| Compound | Symmetry | Method | Direct optical absorption onset E_onset at 10 μm⁻¹ [eV] |
|---|---|---|---|
| Al2 Ca3 P4 | Pnnm, #58 | ML-r2SCAN shifted to the HSE06 gap | 3.09 |
| Al1 Cr5 In2 Se9 Te2 | P-1, #2 | ML-r2SCAN+rVV10 shifted to the HSE06 gap | 1.55 |